Machine-learning estimates, not calculations

ML-estimated r2SCAN+rVV10 predicts that KPrTe2(10-14)/ZnGeAs2(110) has an interfacial work of separation of 0.47 J/m2. ML-estimated r2SCAN+rVV10 predicts that Y2C(0001)/Ti2InN(10-10) has an interfacial work of separation of 1.36 J/m2.